K3OI(110) grown on InGaSb2(100) [zincblende (110)] | ML-r²SCAN+rVV10 with HSE06 band edges | valence band offset ΔEv (positive if lower in InGaSb2): -0.26 eV
BaTe(100) grown on Ba3MgNb2O9(01-11) | ML-r²SCAN+rVV10 with HSE06 band edges | valence band offset ΔEv (positive if lower in Ba3MgNb2O9): 2.98 eV
NaI(100) grown on Pb2ZrTiO6(110) [perovskite (100)] | ML-r²SCAN+rVV10 with HSE06 band edges | valence band offset ΔEv (positive if lower in Pb2ZrTiO6): 0.72 eV
SiO2(001) [P41212] grown on TiO2(101) [I41/amd] | ML-r²SCAN+rVV10 with HSE06 band edges | valence band offset ΔEv (positive if lower in TiO2): -0.53 eV
Cu3TaS4(100) grown on ScTaO4(010) | ML-r²SCAN+rVV10 with HSE06 band edges | valence band offset ΔEv (positive if lower in ScTaO4): 2.40 eV
P63/mmc MgMoN2(10-12) on F-43m AlSb(111)A, fit 2 | ML-r²SCAN+rVV10 with HSE06 band edges | valence band offset ΔEv (positive if lower in AlSb): 0.32 eV
Y3TaO7(010) grown on Ca2SiO4(100) | ML-r²SCAN+rVV10 with HSE06 band edges | valence band offset ΔEv (positive if lower in Ca2SiO4): 0.60 eV
CaTe(100) grown on cubic perovskite PbGeO3(100) | ML-r²SCAN+rVV10 with HSE06 band edges | valence band offset ΔEv (positive if lower in PbGeO3): 1.99 eV
Te2O5(001) grown on SnNb2O6(100) | ML-r²SCAN+rVV10 with HSE06 band edges | valence band offset ΔEv (positive if lower in SnNb2O6): -2.35 eV
Pnma Tl2BeF4(001) on I4/mmm La2O2Te(101) | ML-r²SCAN+rVV10 with HSE06 band edges | valence band offset ΔEv (positive if lower in La2O2Te): -3.05 eV
P63mc InN(0001)A on P21/m Zn3Mo2O9(001) | ML-r²SCAN+rVV10 with HSE06 band edges | valence band offset ΔEv (positive if lower in Zn3Mo2O9): 1.12 eV
IrP3(100) grown on Ge(100) | ML-r²SCAN+rVV10 with HSE06 band edges | valence band offset ΔEv (positive if lower in Ge): 0.44 eV
Pnnm CaBr2(100) on Fm-3m GeTe(100) | ML-r²SCAN+rVV10 with HSE06 band edges | valence band offset ΔEv (positive if lower in GeTe): -3.45 eV
CdTe(100) grown on CaMg2N2(0001) | ML-r²SCAN+rVV10 with HSE06 band edges | valence band offset ΔEv (positive if lower in CaMg2N2): -0.35 eV
Ba2NF(10-11) grown on FeP2(101) | ML-r²SCAN+rVV10 with HSE06 band edges | valence band offset ΔEv (positive if lower in FeP2): 0.00 eV
R-3m RbSmO2(0001) on P21/c Ag2SiS3(001) | ML-r²SCAN+rVV10 with HSE06 band edges (remark: 4f levels left out) | valence band offset ΔEv (positive if lower in Ag2SiS3): 1.68 eV
NaCl(100) grown on FeF2(001) | ML-r²SCAN+rVV10 with HSE06 band edges | valence band offset ΔEv (positive if lower in FeF2): -2.44 eV
Fm-3m KCl(110) on R3m InGaZnO4(11-20) | ML-r²SCAN+rVV10 with HSE06 band edges | valence band offset ΔEv (positive if lower in InGaZnO4): -1.14 eV
Ca3PN(100) grown on BaTi2O5(10-1) | ML-r²SCAN+rVV10 with HSE06 band edges | valence band offset ΔEv (positive if lower in BaTi2O5): 2.99 eV
MgAl2O4(110) grown on SiO2(100) [I-42d] | ML-r²SCAN+rVV10 with HSE06 band edges | valence band offset ΔEv (positive if lower in SiO2): 1.22 eV
InGaAs2(100) [zincblende (110)] grown on AlInN2(010) [wurtzite (10-10)] | ML-r²SCAN+rVV10 with HSE06 band edges | valence band offset ΔEv (positive if lower in AlInN2): 1.49 eV
La2Pd2O5(100) grown on hexagonal Si3N4(10-10) | ML-r²SCAN+rVV10 with HSE06 band edges | valence band offset ΔEv (positive if lower in Si3N4): -0.46 eV
R-3m BaSiF6(11-20) on P4/nmm BaHCl(001) | ML-r²SCAN+rVV10 with HSE06 band edges | valence band offset ΔEv (positive if lower in BaHCl): -4.35 eV
LiBr(100) grown on Cu2HgGeS4(001) | ML-r²SCAN+rVV10 with HSE06 band edges | valence band offset ΔEv (positive if lower in Cu2HgGeS4): -1.98 eV
F-43m NbRuSb(110) on Pa-3 SrN2O6(110) | ML-r²SCAN+rVV10 with HSE06 band edges | valence band offset ΔEv (positive if lower in SrN2O6): 4.66 eV
CdBr2(0001) [4H polytype] grown on La2Si2O7(001) | ML-r²SCAN+rVV10 with HSE06 band edges | valence band offset ΔEv (positive if lower in La2Si2O7): -0.46 eV
P21/c Ca3WO6(001) on Cmcm Ta3N5(001) | ML-r²SCAN+rVV10 with HSE06 band edges | valence band offset ΔEv (positive if lower in Ta3N5): -2.11 eV
Cu2ZnGeS4(001) grown on CuInS2(110) | ML-r²SCAN+rVV10 with HSE06 band edges | valence band offset ΔEv (positive if lower in CuInS2): -0.01 eV
I41/amd ScPO4(110) on I-42d AgGaTe2(101) | ML-r²SCAN+rVV10 with HSE06 band edges | valence band offset ΔEv (positive if lower in AgGaTe2): -4.24 eV
AlGa3N4(010) [wurtzite (11-20)] grown on SrBi2Ta2O9(100), coincidence cell 2 | ML-r²SCAN+rVV10 with HSE06 band edges | valence band offset ΔEv (positive if lower in SrBi2Ta2O9): 0.88 eV
R-3m RbNdS2(10-14) on I4/mcm AgAuF4(100) | ML-r²SCAN+rVV10 with HSE06 band edges (remark: 4f levels left out) | valence band offset ΔEv (positive if lower in AgAuF4): 1.14 eV
CuBSe2(101) grown on Bi2O2Se(103) | ML-r²SCAN+rVV10 with HSE06 band edges | valence band offset ΔEv (positive if lower in Bi2O2Se): 0.81 eV